Estimates only: a machine-learned model predicted what each named method would give, and no value below is a calculation or measurement. Some random noise has been added.

Modelling the defect in germanium made by adding a single Zn interstitial to a cluster of four Sn substituted next to a vacancy with ML-estimated HSE06, one finds that the interstitial binding energy (relative to the existing neutral cluster and a distant neutral interstitial, positive if bound) is about 2.6 eV.
Property: binding energy (neutral pair relative to its separate neutral parts, positive if bound); system: the first-neighbour pair formed by substitutional Sb on the Ge site and Pd occupying one Si site in SiGe, ordered as zinc blende (the real alloy is random); ML-estimated HSE06 value: 1.50 eV.
In the ML-estimated HSE06 description of Pd on the Si sublattice and the Al interstitial in adjacent positions in the SiGe (F-43m) lattice, the pair binding energy (neutral charge states, negative if unbound) is 2.67 eV.
Checked the ML-estimated HSE06 binding energy (drop in energy from two distant neutral defects to one neutral pair) for Bi at a site normally held by Si and an interstitial vanadium atom on neighbouring sites in SiGe, ordered as zinc blende (the real alloy is random) and got about -0.1 eV.
The short answer is that the ML-estimated HSE06 pair binding energy (neutral charge states, negative if unbound) for substitutional Ag on the Si site paired with F occupying one Si site at nearest-neighbour distance in Si (Fd-3m) is 2.88 eV.
Note on the defect in silicon made by adding an interstitial Mn atom to the vacancy-dopant cluster Bi3V: capture energy (drop in energy on adding one neutral interstitial to the neutral cluster) with ML-estimated HSE06 is 1.85 eV.
What does ML-estimated HSE06 give for the total vacancy-dopant binding energy of the dopant-decorated vacancy AlC3V in Ge (remark: all defects neutral)? about 0.8 eV.
The ML-estimated HSE06 total neutral-cluster binding energy for a vacant site bordered by two P and one N in substitutional positions in Ge is 4.65 eV.
Applied to the N_i defect attached to the vacancy-centred Ga4V cluster in germanium, ML-estimated HSE06 gives the interstitial binding energy (relative to the existing neutral cluster and a distant neutral interstitial, positive if bound) as 5.15 eV.
With exchange and correlation described by ML-estimated HSE06, the pair binding energy (energy of the isolated neutral defects minus that of the neutral pair) for one Sc atom in an interstitial position and one W atom in place of a host Si atom side by side in silicon is about 1.89 eV.
Density functional theory with ML-estimated HSE06 puts the pair binding energy (neutral charge states, negative if unbound) for a complex of the In_Ge substitutional defect and the Sb-on-Ge substitution at nearest-neighbour separation in SiGe (F-43m) at 1.5 eV.
The predicted pair binding energy for the 1NN complex of the Fe_i defect with one Cl atom in an interstitial position in Ge (remark: all defects neutral), using ML-estimated HSE06, is 0.4 eV.
The entry for a pair of adjacent defects in Ge comprising a substitutional Zr atom and the As_Ge substitutional defect records the ML-estimated HSE06 neutral-state binding energy as about 1.5 eV.
With ML-estimated HSE06, the binding energy (energy released when two neutral defects form a neutral pair) for interstitial C in the first coordination shell of the Co-on-Si substitution in Si is 2.3 eV.
In this work, the attachment energy (one extra neutral interstitial joining a neutral cluster, positive if bound) for a single C interstitial trapped by a vacancy with four P on neighbouring lattice sites in Ge at the ML-estimated HSE06 level is 1.5 eV.
